Every entry in this file is a machine-learned estimate of what the listed functional would return, not a calculated or measured result. Some random noise has been added.

Turning to the La_Ce–Fe_i pair in fluorite CeO2, the surrogate DFT-HSE06 complex binding energy for neutral defects (positive = bound) amounts to about 1.2 eV.
Our surrogate DFT-r2SCAN estimate of the segregation energy (final minus initial energy as the dopant leaves the semiconductor interior for the best interface site) for indium on a host lattice site placed at the a-La₂O₃-on-Si (100) interface (remark: an idealized interface; a learned potential made the glass) is -0.7 eV.
Entry for the Va(O)–N(O) complex in ferroelectric orthorhombic hafnium(IV) oxide: surrogate DFT-HSE06 pair binding energy (neutral defects, > 0 is attractive) = 3.1 eV.
The surrogate DFT-HSE06 value of the binding energy (positive if they attract) (between neutral defects) for C on Ge's site next to Ni on Ge's site in diamond-cubic Ge (Fd-3m) is about 0.3 eV.
Density functional theory with surrogate DFT-HSE06 puts the pairing energy (> 0 is attractive) for neutral defects for Bi on N's site next to O on N's site in beta-Si3N4 (P63/m) at -0.63 eV.
We report the surrogate DFT-r2SCAN relaxed work of adhesion for the Nb (110)/anti-CdI2-type Ta₂C (011̄1) stack with oxygen impurities at 1.1e15 cm⁻² between the layers (remark: not checked against measurements) as about 2.2 J/m².
We consider a nearest-neighbor Br_C–Mn_i pair in zinc blende SiC, for which the surrogate DFT-HSE06 binding energy of the complex (energy released on pairing) for neutral pair from neutral constituents is 0.7 eV.
The entry for an interface between Ni₃Ge (Cu3Au type) and Si (110) containing phosphorus at a site normally held by Si (remark: an idealized interface) records the surrogate DFT-r2SCAN interface segregation energy (lowest-energy interface site minus semiconductor bulk site) as -1.0 eV.
For a system consisting of C_Si–Mo_i in diamond cubic silicon, the surrogate DFT-HSE06 binding energy (positive if they attract) (between neutral defects) is 0.1 eV.
Estimated pair stabilization energy (energy saved by combining two neutral defects into a neutral complex) for a single oxygen adatom adjacent to the carbon-on-Se substitution in monolayer MoSe₂ (surrogate DFT-HSE06): about 3.1 eV.
The work of separation (relaxed, with the impurity staying on whichever surface gives the lower energy) obtained with surrogate DFT-r2SCAN for orthorhombic perovskite-type LaGaO₃ (120) covered first with fluorine at a dose of 1.4e15 cm^-2 and then with Sn (100) (remark: not checked against measurements) is 0.85 J/m².
Based on surrogate DFT-HSE06, the binding energy (positive means attraction) for neutral pair from neutral constituents for Pd on Ga's site next to Sb on O's site in β-Ga2O3 (C2/m) is estimated at about 0.8 eV.
Property: binding energy (positive if they attract) (between neutral defects); system: the As-Mg pair (AsO–MgHf) in HfO2 (Pca21, no. 29); surrogate DFT-HSE06 value: 2.81 eV.
The surrogate DFT-r2SCAN dopant segregation energy (best interface site relative to the semiconductor interior, negative if the interface is preferred) for tantalum at an interstitial site sitting between the HfH₂ film and the Si (100) surface (remark: an idealized interface) is -1.9 eV.
[surrogate DFT-HSE06] The cluster binding energy (isolated neutral vacancy and dopants minus the neutral cluster) for a vacant site bordered by four Se in substitutional positions in germanium (Ge) is 8.7 eV.
Based on surrogate DFT-r2SCAN, the bulk-to-interface segregation energy for tin at a site normally held by Ge at the boundary between Ge (100) and a film of Bi (arsenic type) (remark: an idealized interface) is estimated at -0.36 eV.
Note that the surrogate DFT-HSE06 pairing energy for neutral defects (isolated defects minus complex) for a Ru interstitial defect adjacent to an Ag interstitial defect in cubic ZnS is 1.0 eV.
The pairing energy (neutral defects, energy cost of separating the pair) obtained with surrogate DFT-HSE06 for the barium–antimony complex (Ba(Ga)–Sb(P)) in zinc-blende gallium(III) phosphide (#216) is 0.4 eV.
